Surrogate-model predictions

C2/m Pt3Si(11-1) on R-3 NaBiO3(0001) was studied in surrogate r2SCAN+rVV10 (remark: this method failed a lab check: work of separation), where its W_sep equals 2.06 J m⁻².

Within surrogate r2SCAN+rVV10, Zr(0001) in contact with TiO2(001) (anatase type) (remark: this method failed a lab check: a work of adhesion's change between two substrates) is found to have a W_sep of 2.81 J m⁻².

the tetragonal Pd4S(100)/cubic HfRu(110) interface was studied in surrogate r2SCAN+rVV10, where its W_sep equals 4.45 J m⁻².

Within surrogate r2SCAN+rVV10, the cubic NbO(110)/cubic LaSe(100) interface is found to have a W_sep of 1.17 J m⁻².

Within surrogate r2SCAN+rVV10, the orthorhombic CsCuO(010)/tetragonal HfO2(101) interface is found to have a W_sep of 0.49 J m⁻².

the C15 YPt2(110)/rhombohedral RbPrSe2(10-14) interface was studied in surrogate r2SCAN+rVV10 (remark: this method failed a lab check: work of separation), where its W_sep equals 1.19 J m⁻².

the fcc Pt(100)/C49 ZrSi2(021) interface was studied in surrogate r2SCAN+rVV10, where its W_sep equals 4.9 J m⁻².

Within surrogate r2SCAN+rVV10, Pm-3m YbHg(110) on Fd-3m LuRh2(111) is found to have a W_sep of 3.02 J m⁻².